Output of a DFT surrogate for known or invented materials (not simulated directly).

formula, space group, case, theory, remark, result
SrDy2O4, "Pnma, #62", at a temperature of 300 K, ML-DFT-r2SCAN, -, κ_lat without phonon-isotope scattering 4 W/(m·K)
Ti2Ni2GaAs, "I-42d, #122", "interstitial H atom, optimal growth conditions for forming the defect", ML-r2SCAN with HSE06 band edges, further charges may be stable, defect formation energy E^f for a mid-gap Fermi level 0.9 eV
Mg2La/H-terminated diamond (001), -, -, ML-r2SCAN with HSE06 band edges, this method failed a lab check, electron Schottky barrier 4.2 eV
(110)-oriented FeTaO4 surface, "P-421m, #113", -, ML-r2SCAN+U, -, ionization energy 7.6 eV
Pb (111) bonded to BaO-ended BaSnO3 (001), -, -, ML-r2SCAN+rVV10 with HSE06 band edges, -, electron Schottky barrier -0.1 eV
ZnGa4As4Te, I-4, -, ML-HSEsol, -, ΔEf -0.4 eV per atom
"amorphous Si33C59O8 (at.%, density 2.133 g/cm³)", -, -, ML-r2SCAN+rVV10, a learned potential made the glass, Young's modulus of elasticity 143 GPa
CdS/In0.25Al0.75As on In0.375Al0.625As(001), -, -, ML-HSE06+SOC, this method failed a lab check, Ec(In0.25Al0.75As) - Ec(CdS) 0.9 eV
stack of two ZrNF monolayers, -, -, ML-r2SCAN+rVV10, this method failed a lab check, work of separation W_sep 0.35 J m⁻²
DyZrNS2, "C2/m, #12", -, ML-DFT-r2SCAN, -, effective mass of electrons 0.9 m₀
"KTaO3/SrHfO3 heterojunction, (001) orientation, at the in-plane lattice constant of NdScO3", -, -, an ML model of a dielectric-dependent hybrid+SOC, this method failed a lab check, Ec(SrHfO3) - Ec(KTaO3) 2.3 eV
Yb3In12Fe2Ru, I4/mmm, -, ML-DFT-r2SCAN, -, plasma frequency ωp 2.6 eV
"Ba0.5Pb0.5TiO3/SrSnO3 heterojunction, (001) orientation, at the in-plane lattice constant of NdScO3", -, -, an ML model of a dielectric-dependent hybrid+SOC, this method failed a lab check, Ev(Ba0.5Pb0.5TiO3) - Ev(SrSnO3) 1.5 eV
Tl4Zr2Si3O12, R-3c, interstitial H, "an ML model of the study of a defect (r2SCAN, against HSE06's band edges, with one trapped carrier's self-interaction removed)", further charges may be stable, "defect formation energy E_f (EF at midgap, most favorable chemical potentials) 1.0 eV"
monolayer h-BN/Ti3C2Cl2 interface, -, -, ML-r2SCAN+rVV10 with HSE06 band edges, this method failed a lab check, electron Schottky barrier 3.6 eV
amorphous Ga22As11Se67 (at.%), -, -, ML-DFT-HSE06, a learned potential made the glass, estimated Eg (without band tails) 2.0 eV
(NO)(SbF6), "Pc, #7", -, ML-r2SCAN+rVV10, -, bulk elastic modulus 23 GPa
TiN (001) bonded to CeO2 (110), -, -, ML-r2SCAN+rVV10, this method failed a lab check, W_sep 1.9 J m⁻²
C12H8Ag2N4, "C2/c, #15", -, ML-r2SCAN+rVV10, -, modulus of rigidity 10 GPa
CrHf15N8, Imm2, -, "ML-r2SCAN, quasi-harmonic to first order", -, direction-averaged linear expansion coefficient αL(300 K) computed with the r2SCAN functional 6 ×10⁻⁶ K⁻¹
(130)-oriented Sr2Sc6Ga3RhO17 surface, "Cmc21, #36", -, ML-DFT-r2SCAN, -, ionization energy 4.2 eV
Pt with N in solid solution (450 K), -, -, ML-DFT-r2SCAN, -, GB segregation free energy -0.4 eV
Y (0001) bonded to Sr-ended SrVO3 (001), -, -, ML-r2SCAN+rVV10, this method failed a lab check, W_sep 1.9 J m⁻²
MgBeC, P3121, temperature: 300, ML-DFT-r2SCAN, -, "κL (avg., isotopically pure, 300 K, r2SCAN-BTE) 22 W/(m·K)"
Be2Zn6Te5Se3, "C2/m, #12", interstitial Be, ML-DFT-HSE06, further charges may be stable, E(+1/0) - E_VBM 1.7 eV
(010)-oriented Ti15Nb15B32Pb2 surface, "Cm, #8", -, ML-DFT-r2SCAN, -, E_surf 2.7 J m⁻²
K2SrMnTe4, P21212, -, ML-r2SCAN+rVV10, -, estimated Eg 0.0 eV
NaZrCrMo2, "I4/mmm, #139", -, ML-DFT-r2SCAN, -, electron-phonon resistivity at 300 K 33 μΩ·cm
"PtW–Al2O3 interface, with 7 O/nm² at the interface", -, -, ML-DFT-r2SCAN, a learned potential made the glass; this method failed a lab check, gate electrode EWF 5.9 eV
CuMg2AlO4, "I-42m, #121", -, ML-DD-r2SCANH with spin-orbit coupling, -, estimated Eg 3.6 eV
"Ge/Al0.1875Ga0.8125As heterojunction, (110) orientation, at the in-plane lattice constant of Ge", -, -, ML-HSE06+SOC, this method failed a lab check, Ec(Al0.1875Ga0.8125As) - Ec(Ge) 0.1 eV
"Al0.0625Ga0.9375As0.5625Sb0.4375/In0.9375Al0.0625As0.8125Sb0.1875 heterojunction, (001) orientation, at the in-plane lattice constant of GaAs", -, -, ML-HSE06+SOC, this method failed a lab check, Ev(Al0.0625Ga0.9375As0.5625Sb0.4375) - Ev(In0.9375Al0.0625As0.8125Sb0.1875) 0.0 eV